Task: estimate the ML-r2SCAN+rVV10 result for Pb₃Hf₂TiO₁₂ (space group #7).
Answer: E_form -2.3 eV per atom

Task: estimate the ML-r2SCAN+rVV10 with HSE06 band edges result for tungsten at the tantalum position in Ta₂O₅ (ditantalum pentoxide) (space group #62) (remark: further charges may be stable).
Answer: acceptor ionization energy (0/-1) 4.1 eV

Q: What does ML-r2SCAN give for La₂Hf₃N₆ (space group #12)?
A: The bulk modulus B0 is 166 GPa.

Q: What does ML-r2SCAN with hybrid band edges give for the Si₃Ge/a-Si₀.₆B₀.₄O₁.₈ interface (remark: a learned potential made the glass; this method failed a lab check)?
A: The CBO (Si₀.₆B₀.₄O₁.₈ relative to Si₃Ge) is 3.7 eV.